In place of calculations or measurements, all entries below give a machine-learned model's estimate of what the named method would yield. Some random noise has been added.

The relaxed separation energy per unit area that ML-r²SCAN assigns to Pd(111)/S-terminated Ti2SC(0001) with 3.2 atoms of chromium per square nanometre between film and substrate (remark: not checked against measurements) is about 2.2 J m-2.
This section concerns a Zr substitutional complexed with an Y substitutional in cubic C (Fd-3m, no. 227), whose pair binding energy (neutral pair from neutral constituents, positive means attraction) in ML-HSE06 is 1.7 eV.
In the ML-r²SCAN description of the a-Ta0.7La0.3O2.2/Si(100) heterointerface hosting the boron interstitial (remark: an idealized interface; a learned potential made the glass), the segregation energy per atom (most stable interface position minus a position inside the semiconductor) is -2.7 eV.
The table lists the ML-HSE06 pair binding energy for neutral defects (positive means attraction) for the Co_{Ge}–Cd_{Ge} pair in Ge as 0.26 eV.
We consider the Cu_i defect added to a vacant site bordered by one Ga in substitutional positions in α-Ge, for which the ML-HSE06 interstitial detachment energy (cost of moving the added interstitial far from the cluster, all species neutral) is 3.4 eV.
The complex binding energy (> 0 is attractive) for neutral pair from neutral constituents obtained with ML-HSE06 for Ru_Ge–H_Ge in zincblende SiGe (an ordered alloy) is 0.6 eV.
Result for the B(Ge)–Sᵢ center in tetragonal germanium oxide, ML-HSE06 level, complex binding energy for neutral defects (positive means attraction): about 3.9 eV.
Turning to the sulfur-manganese pair (S_{i}–Mn_{Si}) in zinc-blende SiGe (ordered alloy phase), the ML-HSE06 binding energy (positive if they attract) (between neutral defects) amounts to 1.5 eV.
The value we adopt for the ML-HSE06 pair binding energy (energy cost of separating the pair) for neutral defects of O on Si's site next to interstitial C in zinc-blende SiGe (F-43m, an ordered alloy) is 2.8 eV.
System: La on Si's site next to interstitial Pd in diamond cubic Si (Fd-3m); functional: ML-HSE06; pair binding energy (neutral defects, positive = bound): 2.4 eV.
For reference, the ML-HSE06 cluster binding energy (isolated neutral vacancy and dopants minus the neutral cluster) for a vacant site bordered by two Sn and one Se in substitutional positions in Si is 4.2 eV.
Based on ML-HSE06, the association energy (positive if bound) for neutral defects for the Cl$_{\mathrm{C}}$–Pt$_{\mathrm{i}}$ center in 3C-carborundum (#216) is estimated at 2.87 eV.
With ML-HSE06, the neutral-state binding energy for substitutional arsenic on the Te site next to a single chromium atom replacing Te in 1L MoTe2 is 1.0 eV.
If ML-HSE06 is used for interstitial vanadium next to interstitial Zr in zinc-blende SiGe (F-43m, an ordered alloy), the resulting binding energy (positive if they attract) (between neutral defects) is about 1.1 eV.
[ML-r²SCAN+rVV10] The work of separation (relaxed separated slabs minus the joined interface, per unit area, with the impurity on its preferred side) for LaOBr(001) coated with Ni(111), with 5.8 atoms of carbon per square nanometre at the boundary (remark: this method failed a lab check: a work of adhesion's change between two substrates) is 0.5 J m-2.
The ML-r²SCAN data give the dopant segregation energy (positive if the dopant prefers the semiconductor interior to every interface site) for indium occupying one Si site at the plane of contact between Os (hcp) and SiGe(100) (remark: an idealized interface) as about -1.2 eV.
